# Properties predicted by machine learning

We ran ML-r²SCAN+rVV10 on the (010) surface plane of I4K2Zn [P2_1/m] (from the bulk band edges) and found that its VBM depth below vacuum is 6.2 eV.